Approximate values: calculated results with some random noise added.

The approximate DFT (r2SCAN) top of the highest hop in which the guest moves for V$_{N}$-mediated F$_{N}$ diffusion in orthorhombic Si$_2$N$_2$O (q=+3) (remark: r2SCAN's barrier changed by -0.31 eV from the smaller supercell to the larger, so it may not be converged in the cell's size; The guest and the vacancy have formal charges of one sign, so they may repel, and be kept together only by the definition; At the highest saddle the closed shell isn't the lowest electronic state) is about 4.14 eV.
For a system consisting of V$_{Ge}$-mediated W$_{Ge}$ diffusion in rutile GeO$_2$ (q=-2), the approximate hybrid DFT (HSE06) top of the highest hop in which the guest moves is about 3.84 eV.
In this work, the top of the highest hop in which the guest moves for V$_{Ti}$-mediated Sn$_{Ti}$ diffusion in anatase TiO$_2$ (q=-4) (remark: The r2SCAN search in 96 sites also met a path whose top is at only about 2.1 eV) at the approximate hybrid DFT (HSE06) level is about 1.98 eV.
According to approximate hybrid DFT (HSE06), the top of the highest hop in which the guest moves for V$_{Ca}$-mediated Cu$_{Ca}$ diffusion in fluorite-type CaF$_2$ (q=-2, unpaired electrons: 1) equals 1.67 eV.
The approximate DFT (r2SCAN) top of the highest hop in which the guest moves for Ti migration by the vacancy mechanism in Ru (P63/mmc, hcp, on Ru's site, paired with a vacancy of Ru) is about 0.7 eV.
At the approximate hybrid DFT (HSE06) level, the top of the highest hop in which the guest moves for V$_{O}$-mediated S$_{O}$ diffusion in wurtzite BeO (q=0) (remark: At the highest saddle the closed shell isn't the lowest electronic state) is about 4.5 eV.
The approximate DFT (r2SCAN) value of the top of the highest hop in which the guest moves for V$_{O}$-mediated C$_{O}$ diffusion in α-quartz GeO$_2$ (q=-2) is about 2.7 eV.
For reference, the approximate DFT (r2SCAN) top of the highest hop in which the guest moves for Mg migration by the vacancy mechanism in CaF2 (Fm-3m, fluorite-type, on Ca's site, paired with a vacancy of Ca, charge -2) is 1.26 eV.
